Estimated by a model fitted to DFT

1. monoclinic ZrO2 (P21/c), K on Zr's site next to Zn on Zr's site: ML-estimated HSE06 hybrid DFT (remark: shallow levels aren't counted) transition level ε(3-/5-) measured from the VBM 2.63 eV
2. wurtzite GaN (P63mc), F on N's site next to interstitial Li: estimated HSE06 hybrid DFT (remark: shallow levels aren't counted) transition level ε(3+/+) measured from the VBM 1.96 eV